Estimates, from a fitted model

# ML-estimated bulk modulus [GPa]; ML-estimated Debye temperature [K]; ML-estimated elastic modulus E [GPa]; ML-estimated thermal expansion coefficient [10⁻⁶/K]; ML-estimated formation enthalpy [eV per atom]
BaSb<sub>7</sub>Si<sub>4</sub>Yb: 47.7 212 64 10.9 -0.36
NaLiZrO3: 83 537 130 16.7 -2.95
FeTi<sub>8</sub> (space group I4/mmm): 110 358 110 9.8 -0.05
TaCoP: 233 424 320 8.7 -0.81
PrFe4As9Si3: 120 414 190 11.3 -0.41
GeRuYb: 115 243 120 11.8 -0.68
HfFe2S5: 63 293 80 13.0 -1.01
Co<sub>2</sub>Mn<sub>15</sub>Y<sub>2</sub>: 104 376 150 16.4 -0.10
Ba3FeTa2S9: 55 241 65 13.7 -1.66
Ga<sub>6</sub>Sb: 52 241 72 14.7 -0.05
Ba<sub>3</sub>Se<sub>4</sub>: 35.7 181 46 15.8 -1.98
AgB<sub>2</sub>GeO<sub>7</sub>Sb: 66 371 90 10.9 -1.90
CHo₂N₆Sn₄: 79 317 110 9.0 -0.53
V0.46Sc0.54O2H: 106 566 150 9.1 -2.47
Al<sub>4</sub>Ho<sub>2</sub>O<sub>13</sub>Sr<sub>4</sub>: 120 481 160 8.2 -3.53
NPd<sub>2</sub>Ti<sub>3</sub>: 205 377 210 10.1 -1.00
B<sub>8</sub>O<sub>13</sub>Rb<sub>2</sub>: 33.8 416 61 21.0 -2.67
GaMnPd<sub>2</sub>: 138 247 100 14.6 -0.58
LaAl9Fe2: 95 466 160 13.3 -0.35
AsFeTi: 152 399 210 12.2 -0.73
CePt3: 171 225 140 10.6 -0.94
Sm2BaGa2O7: 142 451 180 10.0 -3.11
InLu<sub>2</sub>Sn<sub>2</sub>: 66 196 80 15.7 -0.62
Sc<sub>5</sub>P<sub>2.3</sub>Sn<sub>0.7</sub>: 91 415 150 11.9 -1.25
Nb0.24Ta0.76Si0.967: 208 419 290 8.5 -0.55
Cu<sub>3</sub>Si (tricopper silicide): 145 394 170 17.2 -0.09
Ag<sub>4</sub>As<sub>2</sub>K<sub>2</sub>Ni<sub>3</sub>S<sub>11</sub>: 36.3 215 39 16.6 -0.45
Hg<sub>3</sub>S: 28.7 93.6 24 27.9 -0.10
Cr<sub>2</sub>NbO<sub>8</sub>Sb: 186 607 270 5.0 -2.31
ScO<sub>2</sub> (scandium dioxide): 197 685 230 8.4 -3.31
NdV2: 75 188 50 8.0 0.08
La<sub>0.9506</sub>Zn<sub>0.0294</sub>FeO<sub>3</sub>: 168 466 200 10.3 -2.84